Estimates, from a fitted model

Columns: ML-estimated hardness [GPa]; ML-estimated volume per atom [Å³]; ML-estimated thermal conductivity [W/m·K]; ML-estimated modulus of rigidity [GPa]; ML-estimated melting temperature T_m [kelvin]
Sc₀.₄Dy₀.₆CuGe [P6̄2m] 5.1 17.46 4.11 64 1660
B3 Ca10 Pt7 3.76 21.7 4.44 29.1 1458
Ni0.4Fe0.16Nb0.24Cr0.2 7.4 12.93 7.5 87 1503
C3 Ge1 Nb4 4.86 12.57 28.9 137 2676
B2 Ni5 Si1 [I4/mcm] 11.6 9.58 21.4 90 1464
BeH₁₀C₄S₂ [C2/c] 1.73 10.77 3.06 5.0 330
SnTe2 0.92 31.5 1.66 14.3 842
C1 Co3 Ho1 6.3 12.24 9.4 76 1642
Ag9TbTe6 [I4/mcm] 0.87 24.9 0.273 15.3 1164
As2 H4 Hg1 Li2 Se9 1.22 21.7 0.68 9.1 600